Estimated by a model fitted to DFT

At the surrogate r2SCAN+rVV10 level, fcc Pb(100) covered by hexagonal PdTe(10-10) shows an ideal work of separation (W_sep) of 0.94 J m⁻².
At the surrogate r2SCAN+rVV10 level, orthorhombic ScAlO3(100) covered by hexagonal Nb3Se4(10-10) (remark: this method failed a lab check: work of separation) shows an ideal work of separation (W_sep) of 1.3 J m⁻².